Approximate values from a learned model for known or invented materials (not calculations):

We ran an ML model of a dielectric-dependent hybrid with spin–orbit coupling on Ba0.5Sr0.5Zr0.5Hf0.5O3/PbZrO3 on GdScO3(001) (remark: this method failed a lab check) and found that its conduction band offset ΔE_c (positive if lower in Ba0.5Sr0.5Zr0.5Hf0.5O3) is -1.20 eV.

We ran ML-DFT-r2SCAN on a dilute Cr dopant in Fe (Fm-3m) and found that its E_sol relative to the pure solute element is 0.17 eV.

When Ba2CaCu2ZnO6 (P4/mmm) is calculated with ML-DFT-r2SCAN, the electron effective mass m* is 0.90 m_e.

When an orthorhombic cobalt digermanide (110) contact on trigonal BaMg2P2(10-11) is calculated with ML-r2SCAN+rVV10 with HSE06 band edges (remark: this method failed a lab check), the φ_Bn is 0.57 eV.

We ran ML-DFT-r2SCAN on Cs3NaU2Te6 (C2/m) and found that its ΔH_f is -1.26 eV per atom.

We ran ML-r2SCAN+rVV10 with HSE06 band edges on a hexagonal titanium(10-10) contact on cubic strontium selenide (100) (remark: this method failed a lab check) and found that its φ_Bn is 0.28 eV.

We ran ML-r2SCAN with HSE06's shift on amorphous Al58La28Zn14 oxide (remark: a learned potential made the glass; this method failed a lab check) and found that its predicted E_g (Tauc) is 5.44 eV.

We ran ML-r2SCAN+rVV10 with HSE06 band edges on niobium(110)/Li-terminated lithium aluminate (101) (γ-LiAlO2 structure) and found that its φ_Bn is 1.65 eV.

When In0.0625Ga0.9375N/In0.0625Al0.6875Ga0.25N on Al0.1875Ga0.8125N(10−10) is calculated with ML-HSE06 with spin–orbit coupling (remark: this method failed a lab check), the valence band offset ΔE_v (positive if lower in In0.0625Al0.6875Ga0.25N) is 0.49 eV.

When amorphous La49Y36Si15 oxide is calculated with ML-r2SCAN+rVV10 (remark: a learned potential made the glass), the elastic modulus (E) is 88 GPa.

We ran ML-HSE06 with spin–orbit coupling on the Ga0.5625Al0.4375As/Zn0.125Cd0.25Mg0.625S heterojunction, (001) orientation, at the in-plane lattice constant of ZnSe (remark: this method failed a lab check) and found that its valence band offset ΔE_v (positive if lower in Zn0.125Cd0.25Mg0.625S) is 1.95 eV.

We ran ML-r2SCAN+rVV10 on orthorhombic AlInN2(100) [wurtzite (11-20)]/cubic titanium carbide (100) (remark: this method failed a lab check) and found that its W_sep is 2.26 J m⁻².

We ran ML-DFT-r2SCAN on the interchange of one Ag atom and one Zn atom in AgZn2BS4 (I-42m) (charge: 0) and found that its swap energy ΔE_swap for two nearby atoms is 0.46 eV.

We ran ML-DFT-r2SCAN on ordered Mg0.5Zn0.5Fe3 (P-6m2) and found that its bulk modulus K is 124 GPa.

When Si0.46875Ge0.53125/In0.4375Al0.5625As0.1875P0.8125 on InP(001) is calculated with ML-HSE06 with spin–orbit coupling (remark: this method failed a lab check), the conduction band offset ΔE_c (positive if lower in Si0.46875Ge0.53125) is 0.49 eV.

We ran ML-r2SCAN+rVV10 on P4/nmm WO3(001) on P-43m Cu3NbS4(110) (remark: this method failed a lab check) and found that its W_sep is 0.56 J m⁻².

We ran ML-DFT-r2SCAN on a neutral O vacancy in ZnSiO3 (Pnma) (O-rich) and found that its defect formation enthalpy ΔH_f is 5.69 eV.

We ran ML-DFT-r2SCAN on Sc2MgMnC (P4/mmm) and found that its ΔH_f is -0.31 eV per atom.

We ran ML-r2SCAN+U+rVV10 on Rb2LiUCl6 (C2/c) and found that its hole eff. mass is 27.6 m_e.

We ran ML-DFT-r2SCAN on an amorphous SiO2/HfO2 stack with an oxide layer whose cations are 75% gadolinium and 25% cerium (remark: a learned potential made the glass; this method failed a lab check; the HfO2 is largely crystalline) and found that its shift in threshold voltage is -0.478 V.

When ZrSnS2 (10-14) (R-3m) is calculated with ML-DFT-r2SCAN, the γ_surf is 0.34 J m⁻².

When a-HfSiOx (Hf:Si = 73:27) is calculated with ML-r2SCAN+rVV10 (remark: a learned potential made the glass), the formation energy is -3.50 eV per atom.

We ran ML-r2SCAN with HSE06 band edges on O vacancy in BaLa2Nd2O7 (P42/mnm) (in the growth that favours it most) (remark: further charges may be stable) and found that its defect formation energy with E_F halfway between the VBM and CBM is -1.30 eV.

We ran ML-HSE06 with spin–orbit coupling on the Ga0.875In0.125As/germanium heterojunction, (001) orientation, at the in-plane lattice constant of InP (remark: this method failed a lab check) and found that its valence band offset ΔE_v (positive if lower in Ge) is -0.51 eV.